Surrogate-model predictions

Q: What does ML-r2SCAN+rVV10 give for a film of cubic GeTe(100) on NbRuSb(100)?
A: The work of separation is 1.96 J/m².